crystal & symmetry & method & net magnetic moment μ [μ_B/atom] \\
\hline
Fr3CoF6 & Fm-3m & ML-r²SCAN & 0.001 \\
Ni2BeB3 & P63/mmc & ML-r²SCAN & 0.000 \\
Ce3PS3 & Pm, no. 6 & ML-r²SCAN & 0.402 \\
Ni3FeBiSn3O12 & R3m, no. 160 & ML-r2SCAN+U & 0.001 \\
Zn2MnO4 & Imma & ML-r²SCAN & 0.001 \\
PtRh5Cu2Si & I4mm, no. 107 & ML-r²SCAN & 0.001 \\
Yb2Ge9Br4N8 & R32, no. 155 & ML-r2SCAN+rVV10 & 0.006 \\
Sc2Tl3SbS6 & C2/m, no. 12 & ML-rev-vdW-DF2 & 0.000 \\